Q: What does ML-r2SCAN+rVV10 give for the (1 1 -2) C7H6Cl4N2O2 surface [Cc] (from the bulk band edges)?
A: The ionization energy is 6.20 eV.

Task: estimate the ML-HSE06 result for the (11-20) ordered Hf0.0625Ti0.9375S2 surface [R-3m] (from the bulk band edges).
Answer: ionization energy 6.29 eV

Q: What does ML-HSE06 give for the (1 0 0) Ba2P2S6 surface [P21/c] (from the bulk band edges)?
A: The ionization energy is 6.30 eV.

Task: estimate the ML-r2SCAN+rVV10 result for the (102) surface of AgZn2InS4 [I-42m] (from the bulk band edges).
Answer: ionization energy 6.04 eV

Task: estimate the ML-HSE06 result for the (210) surface of PtSnTe [P213] (from the bulk band edges).
Answer: ionization energy 4.85 eV

Q: What does ML-HSE06 give for the (102) surface of NdBi2O4Cl [P4/mmm] (from the bulk band edges) (remark: 4f levels left out)?
A: The ionization energy is 6.29 eV.

Task: estimate the ML-r2SCAN+U result for the (0 0 1) FeSe3Tm surface [Pnma] (from the bulk band edges) (remark: 4f levels left out).
Answer: ionization energy 5.59 eV

Q: What does ML-HSE06 give for the (0 0 1) As2O12P3Sb surface [P21/m] (from the bulk band edges)?
A: The ionization energy is 7.98 eV.

Q: What does ML-r2SCAN+rVV10 give for the (0 0 1) Pt3Rb2Se4 surface [Fmmm] (from the bulk band edges)?
A: The ionization energy is 3.61 eV.

Q: What does ML-r²SCAN give for the (2 0 1) OS2Y2 surface [Pnma] (from the bulk band edges)?
A: The ionization energy is 5.85 eV.

Task: estimate the ML-HSE06 result for the (0 1 0) Ca3GaN3 surface [P21/c] (from the bulk band edges).
Answer: ionization energy 3.71 eV

Q: What does ML-HSE06 give for the (0001) AlGeTe surface [R-3m] (from the bulk band edges)?
A: The ionization energy is 4.72 eV.